Surrogate-model predictions

Formula  Space group  System  Method  Result
InGaZnO4  P2/m  Fe_Ga-Ge_Ga pair, an ordered alloy  surrogate HSE06  energy lowering upon pairing, Fe_Ga(+1) + Ge_Ga(+1) → Fe_Ga–Ge_Ga(+2) -0.26 eV
bulk hexagonal BN  -  Al at a site normally held by B with the Nb-on-B substitution as its nearest neighbour  estimated HSE06  pair binding energy at total charge -1 1.03 eV
4H-SiC  -  B replacing a C atom next to substitutional Mo on the Si sublattice  ML-estimated HSE06  binding energy with the Fermi level at mid-gap 1.1 eV
polar orthorhombic HfO2  -  aluminum at a hafnium site paired with a nitrogen atom at an interstitial site  ML-estimated HSE06  energy gain upon Al_Hf(-1) + N_i(-1) → Al_Hf–N_i(-2) 0.13 eV